Estimates, from a fitted model

ML-estimated Young's modulus [gigapascals]:
AgBSe2 is 54
Re0.11Mo0.89C is 538
ZrTiON is 304
Ti0.6V0.4C is 475
TiZr4ScO4 is 228
Ba3Sb0.75As0.25N (C2/m, No. 12) is 40.4
Fe0.96Co0.04Ge2 is 184
H7Ta3Si7N3 is 108
Ti0.885Cr0.112Br0.0004O0.0014 is 109
Al2La2SrO7 is 237
O0.25N0.75Sc5 is 108
ZrI0.9Cl0.1N is 66
Co3Ga2Pr is 159
NbYb2 is 48.3
Pt0.3Ge0.7 is 138
Ti0.65Ta0.11Mn0.2352Ru0.0048C is 425